Machine-learning estimates for real and hypothetical materials:

ScInS3 in Pnma / ML-DFT-r2SCAN (remark: without LO-TO splitting) / highest zone-center phonon frequency: 367 cm⁻¹
monolayer Bi2Te3 on CoSi2(110) / ML-r2SCAN+rVV10 / unrelaxed work of separation: 1.11 J/m²
Na6Li3Ge2Bi3I22 in R3 / ML-r2SCAN+rVV10 / bulk modulus: 14.9 GPa
Au(001) on CaO(001) (rock salt structure) / ML-r2SCAN+rVV10 with HSE06 band edges / electron barrier: 3.43 eV
ScTcGa in P-3m1 / ML-DFT-r2SCAN / estimated band gap: 0.00 eV
Ge/GaAs0.625P0.375 heterojunction, coherently strained to (001)-oriented GaAs0.5625P0.4375 / ML-HSE06 + spin-orbit coupling (remark: this method failed a lab check) / hole barrier from the first layer into the second: 0.82 eV
MgCdPo2(10-14) in R3m / ML-r2SCAN+rVV10 / ionization potential: 5.28 eV
Sm2SrMnO6 in P21/c / ML-r2SCAN+U and HSE06 / electronic permittivity: 4.59